- Hf2AsSe2 (space group R-3m), neutral Se vacancy defect, at the Se-rich extreme: ML-r2SCAN+rVV10 E_f 3.77 eV
- Sr4GaMoO8 (space group P212121), neutral O vacancy, O-rich: ML-DFT (r2SCAN) E_f 4.61 eV
- ordered Mg0.75Zn0.25S (space group P-43m), neutral Mg vacancy defect, at the Mg-rich extreme: ML-DFT (r2SCAN) E_f 6.38 eV
- Ni5PdPt4 (space group P4/mmm), neutral Pt vacancy defect, at the Pt-rich extreme: ML-DFT (r2SCAN) E_f 1.71 eV
- SnHfO4 (space group I41md), neutral Hf vacancy defect, at the Hf-rich extreme: ML-DFT (r2SCAN) E_f 16.49 eV
- BiCu2AlS4 (space group I-42m), neutral Cu vacancy defect, at the Cu-rich extreme: ML-DFT (r2SCAN) E_f 0.24 eV
- CaC2 (space group I4/mmm), neutral C vacancy, C-rich: ML-DFT (r2SCAN) E_f 2.47 eV
- Al2Te3 (space group I-4), neutral Al vacancy defect, at the Al-rich extreme: ML-DFT (r2SCAN) E_f 2.87 eV
- Zr2Fe (space group C2/m), neutral Fe vacancy defect, at the Fe-rich extreme: ML-DFT (r2SCAN) E_f 1.16 eV
- Hf2MnPd (space group P4/mmm), neutral Mn vacancy defect, at the Mn-rich extreme: ML-DFT (r2SCAN) E_f 1.65 eV
- YScO3 (space group Imma), neutral Y vacancy defect, at the Y-rich extreme: ML-r2SCAN+U E_f 12.78 eV
- Hf4Ga3C6 (space group P63/mmc), neutral C vacancy defect, at the C-rich extreme: ML-DFT (r2SCAN) E_f 0.97 eV